Estimates for ideal, clean interfaces

- HfIr3 (110) on top of nickel disilicide (110): surrogate r2SCAN+rVV10 work of separation 4.97 J/m²
- germanium difluoride (101) on top of barium aluminate (10-10): surrogate r2SCAN+rVV10 work of separation 1.21 J/m²
- Ti3InN (111) on top of beryllium (10-10): surrogate r2SCAN+rVV10 work of separation 3.63 J/m²
- lanthanum monoselenide (100) on top of lutetium (10-10): surrogate r2SCAN+rVV10 work of separation 1.46 J/m²
- Pd2Ge (10-10) on top of ruthenium (0001): surrogate r2SCAN+rVV10 work of separation 3.6 J/m²
- I41md NbP(103) on Cmc21 Rb2Se3(110): surrogate r2SCAN+rVV10 (remark: this method failed a lab check: work of separation) work of separation 0.8 J/m²
- copper (100) on top of trinickel boride (001): surrogate r2SCAN+rVV10 work of separation 3.99 J/m²
- SrCaSi (100) on top of calcium selenide (100): surrogate r2SCAN+rVV10 work of separation 0.58 J/m²
- nickel disilicide (111) on top of antimony (0001): surrogate r2SCAN+rVV10 work of separation 0.64 J/m²
- P42/mnm TaO2(101) on Im-3m Ta(110): surrogate r2SCAN+rVV10 work of separation 3.22 J/m²
- wurtzite-type beryllium oxide (10−10)/aluminum (001) interface: surrogate r2SCAN+rVV10 (remark: this method failed a lab check: a work of adhesion's change between two substrates) work of separation 0.41 J/m²
- rock salt-type titanium carbide (001)/calcium (001) interface: surrogate r2SCAN+rVV10 (remark: this method has passed no lab check, and failed one on pairs that react) work of separation 1.58 J/m²